Estimates, from a fitted model

compound | ML-estimated coefficient of thermal conductivity [W/(m K)]
Nd1.97La0.03O3 | 2.71
EuN9Zr6 | 5.2
F12Na2Ni3Zr | 2.33
Al0.75In0.25As | 10.8
Cs2Na2SeO5 | 0.90
S4SnZn2 | 2.23
KN3O6Sr [R3, No. 146] | 1.47
Ba0.1Ca0.9Bi2O4 | 1.51
CaNaP | 3.47
Cu3OSn | 20.3
As2SSr4 | 1.17
Ag6Se7Sn2 | 0.340
RbGaO2 | 4.24
Br9Lu5 [R-3c, No. 167] | 1.65
GdKO8S2 | 2.64
Ag3Se4Ta | 0.97